Estimates for ideal, clean interfaces

With estimated r²SCAN+rVV10, we obtain for Pt2Te3(0001) grown on iron monostannide (0001) a work of separation of 1.13 J/m². Calculations on Hf5Si3(10-10) grown on thallium chloride (110) with estimated r²SCAN+rVV10 (remark: this method failed a lab check: work of separation) yield a work of separation of 1.65 J/m². Calculations on Fd-3m LuRh2(100) on F-43m BN(100) with estimated r²SCAN+rVV10 (remark: this method failed a lab check: work of separation) yield a work of separation of 3.55 J/m². Calculations on Im-3m V(110) on Fd-3m C(111) with estimated r²SCAN+rVV10 (remark: this method failed a lab check: work of separation) yield a work of separation of 6.39 J/m². With estimated r²SCAN+rVV10, we obtain for TmMg(100) grown on PdHg(101) a work of separation of 2.94 J/m². With estimated r²SCAN+rVV10, we obtain for Pm-3m VTc(100) on Pm-3n Mo3Ge(100) a work of separation of 5.19 J/m². With estimated r²SCAN+rVV10, we obtain for indium arsenide (110) grown on tungsten disulfide (0001) a work of separation of 0.24 J/m². Calculations on dihafnium sulfide (0001) grown on germanium(111) with estimated r²SCAN+rVV10 (remark: this method failed a lab check: work of separation) yield a work of separation of 3.09 J/m².